ML estimates for real and hypothetical materials (not calculations).

Calculations on amorphous Ge19Si11Se70 with ML-r2SCAN+D3 (remark: a learned potential made the glass) yield an estimated gap without tail states of 1.85 eV.
Calculations on amorphous Ta43Si34Al16Ti7 oxynitride with 11% N with ML-HSE06 (remark: a learned potential made the glass) yield an estimated gap with tail states of 3.87 eV.
With ML-r²SCAN, we obtain for amorphous 37.9Sc$_{2}$O$_{3}$–55.2SiO$_{2}$–6.9TiO$_{2}$ (mol%) (remark: a learned potential made the glass) an estimated gap with tail states of 3.70 eV.
With ML-HSE06, we obtain for amorphous 35.1Al$_{2}$O$_{3}$–56.8SrO–8.1SiO$_{2}$ (mol%) (remark: a learned potential made the glass) an estimated gap with tail states of 4.82 eV.
Calculations on a-Sb$_{10}$Te$_{8}$S$_{82}$ with ML-r2SCAN+D3 (remark: a learned potential made the glass) yield an estimated gap without tail states of 1.64 eV.
Calculations on amorphous 38.2La$_{2}$O$_{3}$–24.4Ta$_{2}$O$_{5}$–37.4SiO$_{2}$ (mol%) with ML-HSE06 (remark: a learned potential made the glass) yield an estimated gap with tail states of 5.25 eV.
With ML-r²SCAN, we obtain for amorphous Si90Sr10 oxynitride with 26% N (remark: a learned potential made the glass) an estimated gap with tail states of 3.56 eV.
With ML-r2SCAN+D3, we obtain for a-As$_{29}$Te$_{71}$ (remark: a learned potential made the glass) an estimated gap without tail states of 0.92 eV.
With ML-r2SCAN+D3, we obtain for a-As$_{39}$Te$_{47}$Se$_{14}$ (remark: a learned potential made the glass) an estimated gap without tail states of 1.10 eV.
Calculations on amorphous As72Ta28 oxide with ML-HSE06 (remark: a learned potential made the glass) yield an estimated gap with tail states of 4.48 eV.
With ML-r2SCAN+D3, we obtain for amorphous Ge27Te37Se36 (remark: a learned potential made the glass) an estimated gap without tail states of 1.20 eV.
Calculations on a-Mg$_{0.5}$Ta$_{0.5}$O$_{1.209}$N$_{0.361}$ with ML-r²SCAN (remark: a learned potential made the glass) yield an estimated gap with tail states of 2.95 eV.
With ML-HSE06, we obtain for a-Ga$_{36}$Ti$_{5}$Se$_{33}$Te$_{26}$ (remark: a learned potential made the glass) an estimated gap without tail states of 2.02 eV.
Calculations on a-As$_{36}$Ge$_{12}$Se$_{52}$ with ML-HSE06 (remark: a learned potential made the glass) yield an estimated gap without tail states of 2.15 eV.
With ML-HSE06, we obtain for amorphous Si17Ga25Se58 (remark: a learned potential made the glass) an estimated gap without tail states of 2.63 eV.
With ML-r²SCAN, we obtain for amorphous 82.4SiO$_{2}$–15.3Y$_{2}$O$_{3}$–2.4Ta$_{2}$O$_{5}$ (mol%) (remark: a learned potential made the glass) an estimated gap with tail states of 4.54 eV.
Calculations on amorphous 83.1SiO$_{2}$–9.3Al$_{2}$O$_{3}$–7.7TiO$_{2}$ (mol%) with ML-HSE06 (remark: a learned potential made the glass) yield an estimated gap with tail states of 4.81 eV.
With ML-HSE06, we obtain for a-Y$_{0.58}$Si$_{0.42}$O$_{1.286}$N$_{0.282}$ (remark: a learned potential made the glass) an estimated gap with tail states of 4.53 eV.
With ML-r²SCAN, we obtain for amorphous 54.6TiO$_{2}$–42.3SiO$_{2}$–3.1Sc$_{2}$O$_{3}$ (mol%) (remark: a learned potential made the glass) an estimated gap with tail states of 3.06 eV.
With ML-r2SCAN+D3, we obtain for a-As$_{10}$Si$_{4}$Se$_{52}$Te$_{34}$ (remark: a learned potential made the glass) an estimated gap without tail states of 1.22 eV.
With ML-HSE06, we obtain for amorphous 36.7Ta$_{2}$O$_{5}$–30Al$_{2}$O$_{3}$–33.3SiO$_{2}$ (mol%) (remark: a learned potential made the glass) an estimated gap with tail states of 4.88 eV.
With ML-r²SCAN, we obtain for amorphous As75Y25 oxynitride with 9% N (remark: a learned potential made the glass) an estimated gap with tail states of 3.12 eV.
With ML-HSE06, we obtain for amorphous Sc43As40Mg17 oxide (remark: a learned potential made the glass) an estimated gap with tail states of 4.92 eV.
Calculations on a-Ga$_{34}$Sb$_{6}$Se$_{43}$S$_{17}$ with ML-r2SCAN+D3 (remark: a learned potential made the glass) yield an estimated gap without tail states of 1.96 eV.